Estimates, from a fitted model

For each compound: ML-estimated Debye temperature θ_D [kelvin]; ML-estimated atomic volume Ω [Å³]; ML-estimated enthalpy of formation [eV/atom]; ML-estimated modulus of rigidity [GPa]; ML-estimated linear coefficient of thermal expansion [10⁻⁶/K]
LiCe2Bi3 160 29.8 -0.88 23.8 15.9
GaIrWO6 470 10.64 -1.75 94 6.0
C₂FeRb 240 20.4 0.14 19.0 16.5
Mn2.15Ir4.95Co0.05Ge2 260 14.13 -0.36 75 8.9
NaPrPt₂ 190 20.8 -0.70 28.8 14.3
As2Ni2Zn 280 14.75 -0.33 36.4 15.4
ErPPt 260 18.24 -1.37 55 10.8
CrHfO₆Sb 540 11.26 -2.58 109 4.3
In₀.₉Li₀.₁ (space group P6₃/mmc) 130 24.9 -0.12 9.3 29.2
CoI₃Rb 110 36.6 -0.89 6.3 31.0
Pt₃ScTe₀.₀₈S₅.₉₂ 250 19.03 -0.78 31.4 9.7
C₆La 510 10.89 -0.12 101 7.5
Ge₁₂Pd₄Yb (space group Im3̄) 220 18.30 -0.33 21.9 12.7
SiY₃ 300 27.3 -0.55 36.8 10.4
Ce₀.₉₄Sr₀.₀₆AlSi₂ 350 20.8 -0.58 42.7 11.9
Hf₄OZn₂ (space group Fd3̄m) 270 16.86 -1.00 75 9.6